Estimates from a network trained on simulations for possibly hypothetical materials

ML-r²SCAN gives Nb₃Si on an a-HfO₂ substrate (remark: a learned potential made the glass) a W_sep (unrelaxed) of 2.52 J/m^2.

ML-r²SCAN gives V3Al on amorphous ZrO2 (remark: a learned potential made the glass) a W_sep (unrelaxed) of 2.94 J/m^2.

ML-r²SCAN gives the (111) surface of Ni13Ir3 [Amm2] an E_vac − EF of 4.99 eV.

ML-r²SCAN gives the (130) surface of Hf3GeN [Cmcm] an Ead of F using r²SCAN of -2.89 eV.

ML-r²SCAN predicts that amorphous SiO2/HfO2 with an oxide layer of 75% Nd and 25% P (remark: a learned potential made the glass; this method failed a lab check; the HfO2 is largely crystalline) has a Vt shift of -0.491 V.

ML-r2SCAN with HSE06 band edges predicts that a silver-on-magnesium antisite defect (Ag(Mg)) in AgMg₂GaSe₄ [#121] (remark: further charges may be stable) has a (0/-1) acceptor level above the valence band of 0.91 eV.

ML-r2SCAN+rVV10 with HSE06 band edges gives an interstitial palladium atom (Pdᵢ) in BeCl₂ [#72] (growth conditions giving the lowest defect formation energy) (remark: further charges may be stable) a formation energy ΔEf with the Fermi level at the center of the bandgap of 2.65 eV.

an ML model of a dielectric-dependent hybrid + SOC gives the Sr₀.₅Pb₀.₅HfO₃/KTa₀.₅Sb₀.₅O₃ heterojunction, pseudomorphic on SrZr₀.₅Hf₀.₅O₃(001) (remark: this method failed a lab check) an electron barrier from Sr₀.₅Pb₀.₅HfO₃ into KTa₀.₅Sb₀.₅O₃ of -0.92 eV.

ML-PBEsol+U predicts that Ca₂Cd₂Ir₃W₃O₁₈ [#107] (remark: without LO-TO splitting) has a top zone-centre optical mode of 847 cm⁻¹.

ML-r²SCAN gives HfPr₂TaN₄ [#12] a bulk modulus B0 of 210 GPa.

ML-r2SCAN+rVV10 predicts that the K₂ZrSi₃O₉ (10-10) surface [#176] has a surface energy per unit area of 1.12 J/m^2.

ML-HSE06 + SOC gives AlAs/Al0.9375Ga0.0625P on InP(001) (remark: this method failed a lab check) a hole barrier from AlAs into Al₀.₉₃₇₅Ga₀.₀₆₂₅P of 0.19 eV.

ML-r²SCAN predicts that Bi5B2N12 [C2/m] has a G-modulus of 32.8 GPa.

ML-GGA-PBEsol gives Mn2Cu2Sb2Pd8Pt5 [F-43m] an electron-phonon resistivity at 300 K of 26.2 uOhm cm.

ML-r²SCAN gives the Mg₂BeWN₄ (112) surface [#82] a surface energy per unit area of 1.96 J/m^2.

ML-r2SCAN+U gives Sr₃Ru₂TiO₉ [#123] a ΔHf of -2.56 eV atom⁻¹.